Estimated by a model fitted to DFT

## HfSiO4 (100) (I4_1/amd)/SrUO4 (01-12) (R-3m) junction
ML-estimated r2SCAN+rVV10 results
ideal work of separation: 1 J/m²